compound & symmetry & case & method & remark & result \\
\hline
C28H40O2 & No. 2 & - & ML-r2SCAN & - & bulk modulus 10.4 GPa \\
Ag6Ba2Ge2Te5Se4 & No. 194 & - & ML-r2SCAN & - & mean electron effective mass 0.246 m_e \\
GaP0.4375As0.5625/ZnSe0.5S0.5 interface, pseudomorphic on Si0.5Ge0.5(001) & - & - & ML-HSE06 + SOC & this method failed a lab check & hole barrier from the first layer into the second 0.94 eV \\
Li16Ta2ON8 & R-3 & - & ML-r2SCAN & without LO-TO splitting & highest zone-center phonon frequency 846 cm-1 \\
Al0.7Tm0.3O1.5 deposited on GaN & - & - & ML-r2SCAN with hybrid band edges & a learned potential made the glass; this method failed a lab check; 4f levels left out & electron barrier 2.20 eV \\
Ti0.84Al0.12Zr0.04O1.94 glass & - & - & ML-r2SCAN+rVV10 & a learned potential made the glass & formation energy -3.30 eV/atom \\
Sr3Sn2O7(100) [Cmcm]/ZnGa2O4(111) [Fd-3m] interface & - & - & ML-r2SCAN+rVV10 with HSE06 band edges & - & valence offset (film less substrate) 0.07 eV \\
V2CoAg2CsO8 & No. 147 & - & ML-HSE06 & - & electronic permittivity 4.31 \\
Ag8Ru4Tb & No. 139 & - & ML-r2SCAN & 4f levels left out & predicted band gap 0.00 eV \\
TiB2N & No. 166 & (01-12)-oriented surface & ML-r2SCAN & - & work function 4.14 eV \\
phosphorus (P) & No. 64 & Si at infinite dilution & ML-r2SCAN+rVV10 & - & heat of solution from its element 0.72 eV \\
yttrium nitride (YN) & No. 225 & (311)-oriented surface, from the bulk band edges & ML-HSE06 & - & ionization energy 3.30 eV \\